Estimated by a model fitted to DFT

* hexagonal MnSb (10-10) on cubic Ir (110): ML-r²SCAN+rVV10 ideal work of separation (W_sep) 3.54 J/m^2
* I-43d Bi4Ge3O12(110) on Fd-3m Ge(111): ML-r²SCAN+rVV10 ideal work of separation (W_sep) 1.37 J/m^2
* orthorhombic SrCO3 (101) on orthorhombic MgSiN2 (010): ML-r²SCAN+rVV10 ideal work of separation (W_sep) 1.14 J/m^2
* P6/mmm ZrB2(11-20) on P-6m2 TaN(10-11): ML-r²SCAN+rVV10 ideal work of separation (W_sep) 4.09 J/m^2
* Fm-3m VH2(111) on Pm-3m LaPb3(111): ML-r²SCAN+rVV10 ideal work of separation (W_sep) 1.35 J/m^2
* cubic LuMg (100) on fcc Au (111): ML-r²SCAN+rVV10 ideal work of separation (W_sep) 3.92 J/m^2
* α-Ta (110) on orthorhombic Zr3AlN (010): ML-r²SCAN+rVV10 ideal work of separation (W_sep) 4.41 J/m^2
* Pm-3m PdCu3(111) on Im-3m Ta(111): ML-r²SCAN+rVV10 ideal work of separation (W_sep) 4.15 J/m^2
* fcc Pd (111) on CsCl-type TbZn (100): ML-r²SCAN+rVV10 ideal work of separation (W_sep) 4.38 J/m^2
* Fm-3m HfB12(110) on F-43m TaRuSb(110): ML-r²SCAN+rVV10 (remark: this method failed a lab check: work of separation) ideal work of separation (W_sep) 3.71 J/m^2
* cubic ScSb (100) on γ-Li3PO4 (101): ML-r²SCAN+rVV10 (remark: this method failed a lab check: work of separation) ideal work of separation (W_sep) 0.52 J/m^2
* hexagonal Zr (10-11) on hcp Os (0001): ML-r²SCAN+rVV10 ideal work of separation (W_sep) 5.15 J/m^2
* Au (001)/MoN (0001) stack: ML-r²SCAN+rVV10 (remark: this method has passed no lab check, and failed one on pairs that react) separation work 1.92 J/m^2
* fcc Pd (111) on β-W (110): ML-r²SCAN+rVV10 ideal work of separation (W_sep) 5.28 J/m^2
* Fm-3m Ag(100) on Fd-3m ZnAl2O4(100): ML-r²SCAN+rVV10 (remark: this method failed a lab check: work of separation) ideal work of separation (W_sep) 1.09 J/m^2
* Ce(111) on Al2SiO5(001) (andalusite structure): ML-r²SCAN+rVV10 (remark: this method failed a lab check: a work of adhesion's change between two substrates) separation work 1.99 J/m^2
* rhombohedral TlSbTe2 (01-12) on rhombohedral CuRhO2 (01-12): ML-r²SCAN+rVV10 ideal work of separation (W_sep) 0.95 J/m^2
* Pmmn Ag3Sn(001) on P63/mmc V2AlC(0001): ML-r²SCAN+rVV10 ideal work of separation (W_sep) 3.48 J/m^2
* perovskite CaSnO3 (001) on cubic Rb2Se (110): ML-r²SCAN+rVV10 ideal work of separation (W_sep) 0.87 J/m^2
* Rh (111)/TiSi-terminated Ti5Si3 (0001) stack: ML-r²SCAN+rVV10 (remark: this method has passed no lab check, and failed one on pairs that react) separation work 5.4 J/m^2
* cubic SrS (100) on tetragonal CdZnTe2 (112) [zincblende (110)]: ML-r²SCAN+rVV10 ideal work of separation (W_sep) 0.3 J/m^2
* rhombohedral Pt2Te3 (0001) on NaCl-type ThSe (100): ML-r²SCAN+rVV10 ideal work of separation (W_sep) 0.99 J/m^2
* cubic YMg (100) on hexagonal ScTe (10-11): ML-r²SCAN+rVV10 ideal work of separation (W_sep) 1.64 J/m^2
* cubic YZn (110) on cubic AcH2 (111): ML-r²SCAN+rVV10 ideal work of separation (W_sep) 1.52 J/m^2
* cubic ScSb (100) on hexagonal AuSn (10-11): ML-r²SCAN+rVV10 ideal work of separation (W_sep) 1.19 J/m^2
* Fm-3m ThN(100) on F-43m YPtSb(110): ML-r²SCAN+rVV10 (remark: this method failed a lab check: work of separation) ideal work of separation (W_sep) 1.79 J/m^2
* fcc Pd (110) on bcc Mo (111): ML-r²SCAN+rVV10 ideal work of separation (W_sep) 5.17 J/m^2
* hexagonal AuSn (10-10) on monoclinic Nb6C5 (110): ML-r²SCAN+rVV10 ideal work of separation (W_sep) 2.42 J/m^2
* hexagonal TaS2 (0001) on hexagonal Ni3N (11-21): ML-r²SCAN+rVV10 ideal work of separation (W_sep) 1.65 J/m^2
* rhombohedral InBO3 (10-11) on trirutile Bi2MgO6 (101): ML-r²SCAN+rVV10 ideal work of separation (W_sep) 1.03 J/m^2
* marcasite-type NiSb2 (110) on CsCl-type HoHg (110): ML-r²SCAN+rVV10 ideal work of separation (W_sep) 2.26 J/m^2
* Na (110)/Ti-terminated Ti3SiC2 (0001) stack: ML-r²SCAN+rVV10 (remark: this method has passed no lab check, and failed one on pairs that react) separation work 1.29 J/m^2